These calculated values have been blurred a little, so none is exact.

The conduction band offset (GaAs relative to Ge) for the GaAs/Ge(001) heterointerface, according to approximate r2SCAN, is about -0.06 eV.
With exchange and correlation described by approximate r2SCAN, the conduction band offset (Si₀.₅Ge₀.₅ relative to Si) for the Si₀.₅Ge₀.₅/Si(111) heterointerface (remark: the alloy is an ordered stand-in) is about 0.3 eV.
For the interface of Si on Si0.75Ge0.25(001) (remark: the alloy is an ordered stand-in), approximate HSE06 gives the conduction band offset (Si relative to Si₀.₇₅Ge₀.₂₅) as about -0.01 eV.
Applied to the interface of Al0.5Ga0.5As on GaAs(001), approximate HSE06 gives the conduction band offset (Al₀.₅Ga₀.₅As relative to GaAs) as 0.2 eV.
The predicted conduction band offset (Ge relative to Si) for the interface between Ge and the Si(001) substrate, using approximate r2SCAN, is 0.19 eV.
The conduction band offset (Si₀.₅Ge₀.₅ relative to Si) obtained with approximate r2SCAN for the Si₀.₅Ge₀.₅/Si(001) heterointerface (remark: the alloy is an ordered stand-in) is 0.02 eV.
The entry for the Si₀.₇₅Ge₀.₂₅/Si(001) heterointerface (remark: the alloy is an ordered stand-in) records the approximate r2SCAN conduction band offset (Si₀.₇₅Ge₀.₂₅ relative to Si) as 0.0 eV.
The approximate r2SCAN conduction band offset (AlN relative to GaN) for the AlN/GaN(0001) interface is 1.63 eV.
[approximate r2SCAN] The conduction band offset (Al₀.₂₅Ga₀.₇₅As relative to GaAs) for the Al₀.₂₅Ga₀.₇₅As/GaAs(001) interface is 0.2 eV.
Using approximate HSE06, we find that the conduction band offset (Ge relative to Si₀.₂₅Ge₀.₇₅) for the interface of Ge on Si0.25Ge0.75(001) (remark: the alloy is an ordered stand-in) is 0.0 eV.
The conduction band offset (In₀.₅Al₀.₅As relative to InP) for the In₀.₅Al₀.₅As/InP(001) interface, according to approximate HSE06, is about 0.15 eV.
Applied to the GaP/Si(001) heterointerface, approximate HSE06 gives the conduction band offset (GaP relative to Si) as 0.40 eV.
